- Y2In3Pd3NF18 [C2/c]: ML-r²SCAN estimated bandgap 1.5 eV
- Si4Te5Se3 [I-4]: an ML model of an optimally tuned hybrid with spin-orbit coupling estimated bandgap 2.9 eV
- CuNi deposited on SiO2: ML-r²SCAN (remark: a learned potential made the glass) unrelaxed work of adhesion 0.5 J/m^2
- BaAs2Te2Se6(011) [P-1, no. 2]: ML-r2SCAN+rVV10 VBM depth below vacuum 5.3 eV